## CsRb3Nb4N8(0001) surface (space group P312, no. 149)
ML-r2SCAN results
surface energy: 0.5 J/m2